Estimates, from a fitted model

compound | ML-estimated fundamental band gap [electron volts]
BH5CSO2: 5.0
Sr2W0.22Si0.78S4: 2.5
HN0.9F0.1: 5.7
Rb0.01Na4Tl0.99Se3: 2.0
Sr(GaS2)2 (Fd-3m): 3.9
BaMgSiO4: 6.8
Sm2TiZnS6: 1.1
Ag2MnO2: 1.4
Ni0.15Cu0.85S2 (Pa-3): 0.9
Cu1.3Ag0.7MnGeS4: 2.2
Tl2SnPbS4: 1.6
Sn3I3SBr (P21/m): 2.0
Bi2Ho3HO8: 3.2
SrAgPb3SF13: 4.0
Bi2SBr2O11: 3.9
Li0.94K0.06AlSiO4: 7.8